Estimated by a model fitted to DFT

At the ML-estimated HSE06 level, a H atom at an interstitial site beside substitutional S on the O sublattice in hafnon, HfSiO4 (remark: shallow levels aren't counted) shows a +5/+3 level relative to the VBM of 0.48 eV. According to ML-predicted HSE06, substitutional Y on the Hf site with one Re atom in place of a host Hf atom as its nearest neighbour in monoclinic HfO2 (P21/c) has a pair binding energy for a Fermi level at the conduction band's bottom of -0.47 eV. At the ML-estimated HSE06 level, Ge on Zr's site next to Mo on Zr's site in monoclinic ZrO2 (P21/c) shows a fixed-charge binding energy (q = +3) of -0.01 eV. At the ML-predicted HSE06 level, As substituting for Si next to Mg occupying one Si site in 4H-SiC shows a binding energy (positive if they attract) (As_Si(+1) + Mg_Si(-1) → As_Si–Mg_Si(0)) of 0.55 eV. At the ML-predicted HSE06 level, the Zr vacancy paired with a vacant Si site at nearest-neighbour distance in zircon, ZrSiO4 shows a binding energy (positive if they attract) (v_Si(0) + v_Zr(+1) → v_Si–v_Zr(+1)) of 1.64 eV. According to ML-predicted HSE06, a vacancy left by a missing Ga atom and W occupying one Ga site side by side in wurtzite GaN has a binding energy of the -1 complex of 2.87 eV. At the ML-HSE06 level, Se on O's site next to Zn on Si's site in alpha-quartz SiO2 shows a binding energy for Se_O(+2) + Zn_Si(+1) → Se_O–Zn_Si(+3) of 5.94 eV. At the estimated HSE06 level, interstitial Li immediately neighbouring interstitial Cu in diamond cubic Si (remark: shallow levels aren't counted) shows a +2/+1 charge-state transition energy above the VBM of 0.6 eV. At the ML-estimated HSE06 level, a complex of calcium on the aluminum site and interstitial chromium in wurtzite AlN (remark: shallow levels aren't counted) shows a thermodynamic charge transition level (+3/+2) from the valence band of 0.14 eV. According to surrogate HSE06, interstitial Cu next to interstitial K in β-Ga2O3 (C2/m) has a binding energy (attraction positive) for Cu_i(-1) + K_i(+1) → Cu_i–K_i(0) of 0.8 eV. At the surrogate HSE06 level, a nearest-neighbor pair of the Hf vacancy and substitutional Y on the Hf sublattice in Hf0.5Zr0.5O2 in hafnia's polar orthorhombic form, with Hf and Zr in alternate (001) planes shows a binding energy (positive if they attract) (Fermi level at mid-gap) of -0.45 eV. According to surrogate HSE06, the F_O-Cl_i pair in rutile TiO2 has a charge-conserving binding energy for F_O(+1) + Cl_i(0) → F_O–Cl_i(+1) of 0.1 eV. According to ML-HSE06, a complex of a single C interstitial and one Ca atom in place of a host Al atom at nearest-neighbour separation in alpha-Al2O3 (R-3c) (remark: shallow levels aren't counted) has a transition level above valence band (+3/+1) of 2.75 eV. At the ML-HSE06 level, Li on Zn's site next to interstitial N in zinc-blende ZnS shows a charge-conserving binding energy for Li_Zn(-1) + N_i(-1) → Li_Zn–N_i(-2) of -0.3 eV. According to ML-estimated r2SCAN, interstitial F in fcc Ir has a migration barrier of 1.16 eV. At the ML-estimated HSE06 level, the first-neighbour pair formed by a single Na atom replacing Mg and a single I atom replacing O in rock-salt MgO shows a reaction energy gain for I_O(+3) + Na_Mg(-1) → I_O–Na_Mg(+2) of 1.89 eV. According to ML-estimated HSE06, a nearest-neighbor pair of Ta replacing a Si atom and a Ba_Si substitution in beta-Si3N4 (remark: shallow levels aren't counted) has a ε(0/-1) referenced to the valence band edge of 1.94 eV. At the ML-predicted HSE06 level, an extra K atom between lattice sites and an extra O atom between lattice sites side by side in diamond-cubic Ge (Fd-3m) shows a binding energy at E_F = mid-gap of 0.39 eV. According to ML-predicted HSE06, a complex of C at a site normally held by O and the Cd-on-Ge substitution at nearest-neighbour separation in alpha-quartz GeO2 (P3121) has a reaction energy gain for C_O(0) + Cd_Ge(-1) → C_O–Cd_Ge(-1) of 2.18 eV. At the surrogate HSE06 level, the Ca_In-P_O complex in bixbyite In2O3 shows a fixed-charge binding energy (q = +4) of 2.54 eV. At the ML-estimated HSE06 level, Mg on Si's site next to N on Si's site in zinc-blende SiGe (F-43m) (an ordered alloy) shows a binding energy of the pair in charge state -2 of 0.46 eV. According to ML-HSE06, the Ti_Y-V_Y pair in the -2 charge state in YOF (R-3m) (rhombohedral) has a long-range migration barrier of 3.06 eV. According to ML-HSE06, interstitial K next to interstitial Li in zinc-blende AlAs has a binding energy in the neutral charge state of -0.02 eV. According to ML-estimated HSE06, S on N's site next to Sr on Si's site in sinoite (Si2N2O) (remark: shallow levels aren't counted) has a ε(0/-1) − E_V of 2.04 eV. At the ML-HSE06 level, the nearest-neighbour configuration of substitutional Li on the Sc site and one Be atom in place of a host Sc atom in cubic Sc2O3 (Ia-3) shows a binding energy of the -1 complex of 1.24 eV. According to ML-predicted r2SCAN, Sn(N) diffusing via V(N) in TiN (Fm-3m) (rock-salt) has a migration barrier of 4.01 eV. According to surrogate r2SCAN, diffusing As interstitials with charge +1 in CaF2 (fluorite-type) has an activation energy for migration of 1.13 eV. At the ML-predicted HSE06 level, a complex of an extra Co atom between lattice sites and B substituting for Cu at nearest-neighbour separation in cuprite (Cu2O) shows an association energy for B_Cu(+1) + Co_i(+1) → B_Cu–Co_i(+2) of 0.19 eV. According to estimated HSE06, a Cd_Y substitution next to P replacing an Y atom in bixbyite Y2O3 (remark: shallow levels aren't counted) has a +2/+1 level below the conduction band minimum of 4.9 eV. At the ML-estimated HSE06 level, B on the In site paired with a Ca_In substitution in InGaZnO4 (P2/m) (an ordered alloy) (remark: shallow levels aren't counted) shows a +2/+1 charge-state transition energy above the VBM of 0.03 eV. According to ML-r2SCAN, vacancy-assisted Ag on N sites (with V_N) in ZrN (rock-salt) has a kinetic barrier to long-range diffusion of 4.29 eV. According to ML-predicted HSE06, the Zr_Sr-Fe_i complex in tetragonal SrTiO3 (I4/mcm) (remark: shallow levels aren't counted) has a transition level for +3/+2 relative to the VBM of 3.04 eV.